compound, theory, remark, energy of formation ΔEf [eV/atom]
"a-Ca-Ti-Mo (44 at.% Ti and 7 at.% Mo, balance Ca)", ML-r2SCAN, a learned potential made the glass, 0.25
"a-Ti-Ir-Ni (31 at.% Ir and 14 at.% Ni, balance Ti)", ML-r2SCAN, a learned potential made the glass, -0.59
non-crystalline Hf25.1La11.8O53.7N9.5, ML-r2SCAN+rVV10, a learned potential made the glass, -3.43
"a-Zr-B-Cu-La (26 at.% B, 14 at.% Cu and 12 at.% La, balance Zr)", ML-r2SCAN, a learned potential made the glass, -0.16
non-crystalline hafnium magnesium oxide (Hf0.55Mg0.45O1.55), ML-r2SCAN+rVV10, a learned potential made the glass, -3.45
non-crystalline aluminum tungsten oxide (Al0.65W0.35O2.025), ML-r2SCAN+rVV10, a learned potential made the glass, -2.75
"non-crystalline Se-Sc-Sb (31 at.% Sc and 22 at.% Sb, balance Se)", ML-r2SCAN+rVV10, a learned potential made the glass, -1.06
"non-crystalline Se-As-Te (40 at.% As and 7 at.% Te, balance Se)", ML-r2SCAN+rVV10, a learned potential made the glass, -0.01
non-crystalline (Sn0.56Ge0.44)O2, ML-r2SCAN+rVV10, a learned potential made the glass, -1.68
Si₀.₈₁Ca₀.₁₉OxNy glass (N/(N+O) = 0.26), ML-r2SCAN+rVV10, a learned potential made the glass, -2.51
"a-W-Ni-P-B (33 at.% Ni, 14 at.% P and 6 at.% B, balance W)", ML-r2SCAN, a learned potential made the glass, 0.03
amorphous Si68Zr22Ge10 oxynitride with 5% N, ML-r2SCAN+rVV10, a learned potential made the glass, -2.86